Neural-network predictions (not first-principles results):

According to ML-r²SCAN+U, Ca7NiIr2O12 (space group R32) has a volume per atom of 12.5 Å^3/atom.